# Predictions of a model fitted to DFT for known or invented materials

the GaN–a-Tm0.8Ta0.2O1.7 interface was studied in ML-r²SCAN with hybrid band edges (remark: a learned potential made the glass; this method failed a lab check; 4f levels left out), where its conduction-band offset ΔEc (Tm0.8Ta0.2O1.7 minus GaN) equals 1.6 eV.

BaCuPt2O6 [#4] was studied in ML-r²SCAN, quasi-harmonic to first order, where its r2SCAN-calculated average linear thermal expansivity at T = 300 K equals 7 10⁻⁶/K.

Within ML-r²SCAN+rVV10, CsTb2Ag3Se5 [#63] (at 300 K) is found to have an isotope-pure lattice thermal conductivity (LTC) of 0.9 W/(m K).

Ca5Pt2Ga [#140] was studied in ML-r2SCAN meta-GGA, where its B0 equals 44 GPa.

Within ML-DD-RSH-CAM, Ag vacancy in AgIn3Sb2S2 [P-4m2] (remark: further charges may be stable) is found to have an acceptor ionization energy (0/1-) of 0.0 eV.

amorphous Si58C42 oxynitride with 14% N was studied in ML-r²SCAN+rVV10 (remark: a learned potential made the glass), where its ρ equals 2.6 g cm⁻³.

A (40-1)-oriented surface of Cd2TiSn2O8 [#12] (from the bulk band edges) was studied in ML-r2SCAN meta-GGA, where its ionization potential (IP) equals 7.2 eV.

Within ML-r2SCAN meta-GGA, a dilute solid solution of copper in Ir [#225] is found to have a ΔH_sol (elemental solute reference) of 0.5 eV.